# A fitted model's guesses for known or invented materials (not simulated directly)

AuCuGeSe$_{3}$ (Fdd2, #43) (evaluated at temperature T = 300 K) was studied in ML-r2SCAN+rVV10, where its isotope-pure lattice thermal conductivity (LTC) equals 0.75 W/(m K).
Within ML-r2SCAN, Mg$_{2}$GeSiN$_{4}$ (P$\bar{4}$m2, #115) (temperature: 300) is found to have an isotopically pure average lattice thermal conductivity at 300 K (r2SCAN, BTE) of 84 W/(m K).
Cs4K8Zr3Cd6Ge6O30 (C2/c) (at 300 K) was studied in ML-r2SCAN, where its isotope-pure lattice thermal conductivity (LTC) equals 0.90 W/(m K).
Within ML-r2SCAN, CoYBa$_{2}$O$_{5}$ (P2$_{1}$/c, #14) is found to have an isotopically pure average lattice thermal conductivity at 300 K (r2SCAN, BTE) of 1.82 W/(m K).
Within ML-r2SCAN, Ir$_{2}$MoTaSr$_{4}$O$_{12}$ (P2$_{1}$, #4) (evaluated at temperature T = 300 K) is found to have an isotope-pure lattice thermal conductivity (LTC) of 3.8 W/(m K).
Within ML-r2SCAN+rVV10, Sb4OsI4 (C2/c, #15) (T/K = 300) is found to have an isotope-pure lattice thermal conductivity (LTC) of 1.22 W/(m K).
PaYSrK$_{2}$F$_{12}$ (P1, #1) (evaluated at temperature T = 300 K) was studied in ML-r2SCAN, where its isotope-pure lattice thermal conductivity (LTC) equals 1.07 W/(m K).
TiRb$_{2}$P$_{2}$ (Ibam, #72) (temperature: 300) was studied in ML-r2SCAN, where its isotopically pure average lattice thermal conductivity at 300 K (r2SCAN, BTE) equals 1.71 W/(m K).
Within ML-r2SCAN, pseudobrookite ferric titanate (evaluated at temperature T = 300 K) is found to have an isotope-pure lattice thermal conductivity (LTC) of 8.3 W/(m K).
SrMnNaF$_{6}$ (P321, #150) (evaluated at temperature T = 300 K) was studied in ML-r2SCAN+U, where its isotope-pure lattice thermal conductivity (LTC) equals 1.22 W/(m K).
Within ML-r2SCAN+rVV10, AlPSe$_{4}$ (P2$_{1}$3, #198) (evaluated at temperature T = 300 K) is found to have an isotope-pure lattice thermal conductivity (LTC) of 0.77 W/(m K).
MoTlRbF$_{6}$ (Cm, #8) (evaluated at temperature T = 300 K) was studied in ML-r2SCAN, where its isotope-pure lattice thermal conductivity (LTC) equals 0.52 W/(m K).
kuznetsovite (Hg$_{3}$AsO$_{4}$Cl) (temperature: 300) was studied in ML-r2SCAN, where its isotopically pure average lattice thermal conductivity at 300 K (r2SCAN, BTE) equals 0.60 W/(m K).
Within ML-r2SCAN, InScS$_{3}$ (Fddd, #70) (temperature: 300) is found to have an isotopically pure average lattice thermal conductivity at 300 K (r2SCAN, BTE) of 2.15 W/(m K).
Within ML-r2SCAN+rVV10, CeK$_{2}$Cl$_{6}$ (P$\bar{3}$m1, #164) (evaluated at temperature T = 300 K) is found to have an isotope-pure lattice thermal conductivity (LTC) of 0.52 W/(m K).
MoSnSe$_{5}$ (Pca2$_{1}$, #29) (evaluated at temperature T = 300 K) was studied in ML-r2SCAN+rVV10, where its isotope-pure lattice thermal conductivity (LTC) equals 2.73 W/(m K).
CaSc2TiO6 (R3) (temperature: 300) was studied in ML-r2SCAN+D4, where its isotopically pure average lattice thermal conductivity at 300 K (r2SCAN, BTE) equals 7.2 W/(m K).
Within ML-r2SCAN, FeNiSe$_{4}$ (P2$_{1}$/c, #14) (evaluated at temperature T = 300 K) is found to have an isotope-pure lattice thermal conductivity (LTC) of 11.5 W/(m K).
ScCuMgTe$_{3}$ (Cmcm, #63) was studied in ML-r2SCAN+rVV10, where its isotopically pure average lattice thermal conductivity at 300 K (r2SCAN, BTE) equals 1.57 W/(m K).
Within ML-r2SCAN+U, Ni$_{3}$Co$_{3}$FeAl$_{2}$O$_{12}$ (P$\bar{1}$, #2) (evaluated at temperature T = 300 K) is found to have an isotope-pure lattice thermal conductivity (LTC) of 25.4 W/(m K).
UMnCo3I12 (P1) (at 300 K) was studied in ML-r2SCAN+U+rVV10, where its isotope-pure lattice thermal conductivity (LTC) equals 0.45 W/(m K).
Ba$_{3}$SbP (P6$_{3}$/mmc, #194) (evaluated at temperature T = 300 K) was studied in ML-r2SCAN+rVV10, where its isotope-pure lattice thermal conductivity (LTC) equals 0.96 W/(m K).
Within ML-r2SCAN, Ga$_{2}$HgSe$_{3}$ (C2/m, #12) (temperature: 300) is found to have an isotopically pure average lattice thermal conductivity at 300 K (r2SCAN, BTE) of 1.82 W/(m K).
Within ML-r2SCAN, SnHf$_{2}$Al$_{2}$Si$_{2}$O$_{13}$ (P312, #149) (temperature: 300) is found to have an isotopically pure average lattice thermal conductivity at 300 K (r2SCAN, BTE) of 13.6 W/(m K).